Neural-network predictions for materials that may not exist (not first-principles results)

Sr5Ta4O15 [P-3m1, no. 164] by ML-DFT-r2SCAN -> Young's modulus 181 GPa
La2C3 [I-43d, no. 220] by ML-DFT-r2SCAN -> compressional wave velocity 5.27 km/s
Fe10Co2BIr5 [P1, no. 1] by ML-DFT-r2SCAN -> predicted E_gap with SO coupling 0.00 eV
Nb3As2Te5 [I-43m, no. 217] by ML-DFT-r2SCAN -> maximum longitudinal g coefficient 1 mV m/N